Machine-learning estimates, not calculations

When the O_N-Se_N pair in wurtzite GaN (space group P63mc) is calculated with ML-predicted HSE06 (remark: shallow levels aren't counted), the transition level above valence band (+2/0) is 3.15 eV. We ran ML-HSE06 on the Fe interstitial directly beside an empty Ge lattice site in diamond-cubic Ge (space group Fd-3m) (remark: shallow levels aren't counted) and found that its E(-1/-2) − E_VBM is 0.51 eV. We ran estimated HSE06 on the first-neighbour pair formed by I occupying one Te site and substitutional Ga on the Cd site in zinc-blende CdTe (space group F-43m) (remark: shallow levels aren't counted) and found that its transition level for +2/0 relative to the VBM is 1.4 eV. When Ba on Hf's site next to Mo on Hf's site in monoclinic HfO2 (space group P21/c) is calculated with ML-estimated HSE06 (remark: shallow levels aren't counted), the energy of the -1/-2 transition above the valence band top is 3.77 eV.